Machine-learning estimates for possibly hypothetical materials

monoclinic MnNbV5O17 in P2, no. 3 was studied in ML-r2SCAN+U, where its estimated band-gap energy equals 1.84 eV. Within ML-DFT (r2SCAN), triclinic C9H13ClN2O2 in P-1, no. 2 is found to have an effective mass of holes of 7.9 m_e. Within ML-DFT (r2SCAN), monoclinic Sc2Nb3C4 in C2/m, no. 12 is found to have an estimated band-gap energy of 0.00 eV. Within ML-hybrid DFT (HSE06), non-crystalline Si28Ge8Sb7S44Se13 (remark: a learned potential made the glass) is found to have an estimated E_gap (excl. tail states) of 2.66 eV. Within ML-hybrid DFT (HSE06), monoclinic VPO5 in P21/c, no. 14 is found to have an estimated band-gap energy of 3.06 eV. monolayer ZrS2 on RhTe2 was studied in ML-r2SCAN+rVV10, where its unrelaxed work of separation W_sep equals 0.28 J/m². Within an ML model of the study of adsorption in HSE06+D4 (starting from r2SCAN's structures), the (410) surface plane of orthorhombic DyRh4Si2 in Pnma, no. 62 is found to have an E_ads of CO (HSE06+D4) of -2.67 eV. non-crystalline 59.2HfO2-29.1ZrO2-8.4Al2O3-3.4Nb2O5 (mol%) was studied in ML-r2SCAN with HSE06's shift (remark: a learned potential made the glass; this method failed a lab check), where its estimated band gap energy by the Tauc method equals 4.68 eV. the rhombohedral AgScO2(11-20)/cubic Si(100) heterojunction was studied in ML-r2SCAN+rVV10 with HSE06 band edges, where its valence band offset of AgScO2 with respect to Si equals -2.07 eV. Within ML-DFT (r2SCAN), the (100) surface plane of orthorhombic MoReSi4 in Cmmm, no. 65 is found to have a work function of 4.57 eV. Within ML-DFT (r2SCAN), the (10-10) surface of Mg8Ta5O18 in P63 is found to have a valence band maximum below the vacuum level of 3.31 eV. Within ML-r2SCAN with HSE06's shift, non-crystalline 74.2HfO2-13.8Y2O3-11.9Nb2O5 (mol%) (remark: a learned potential made the glass; this method failed a lab check) is found to have an estimated band gap energy by the Tauc method of 4.48 eV.